Estimates for ideal, clean interfaces

P63/mmc Tm(10-10) grown on Cmcm ZrSi2(021) by surrogate r2SCAN+rVV10 => work of separation 3.29 J/m²
P6/mmm TaB2(10-12) on Fm-3m HfN(100) by surrogate r2SCAN+rVV10 => work of separation 4.01 J/m²
Pm-3n Mo3Ge(100) grown on F-43m BeS(110) by surrogate r2SCAN+rVV10 (remark: this method failed a lab check: work of separation) => work of separation 1.52 J/m²
P-62m Pt2Ge(10-10) grown on P42/mnm RuO2(100) by surrogate r2SCAN+rVV10 => work of separation 1.58 J/m²
P-421c Pd4S(100) grown on Cmcm YGe(001) by surrogate r2SCAN+rVV10 => work of separation 3.37 J/m²
Fm-3m Co2MnSi(110) grown on Pnma MoO3(100) by surrogate r2SCAN+rVV10 (remark: this method failed a lab check: work of separation) => work of separation 1.32 J/m²
Pt(001)/BaWO4(101) by surrogate r2SCAN+rVV10 (remark: this method failed a lab check: a work of adhesion's change between two substrates) => work of separation 0.71 J/m²
I-42m Cu2CdGeSe4(001) grown on Pnma LaYO3(100) by surrogate r2SCAN+rVV10 => work of separation 0.77 J/m²
Fm-3m Fe3Al(100) grown on Pnma GaO2H(100) by surrogate r2SCAN+rVV10 (remark: this method failed a lab check: work of separation) => work of separation 1.26 J/m²
P4/nmm LaCuOSe(100) on I4/mmm Bi2O2Te(103) by surrogate r2SCAN+rVV10 => work of separation 0.81 J/m²
Pm-3m TiRu(100) grown on P63/mmc AuSn(0001) by surrogate r2SCAN+rVV10 => work of separation 3.56 J/m²
I41/a BaWO4(101) grown on Pbca HfO2(010) by surrogate r2SCAN+rVV10 => work of separation 0.97 J/m²